Predictions of a model fitted to DFT for materials that may not exist

At the ML-r²SCAN level, Fe6CoLa2 (P-62m) shows an absorptive part ε2 of the interband dielectric function averaged from 800 to 2500 nm of 41.2.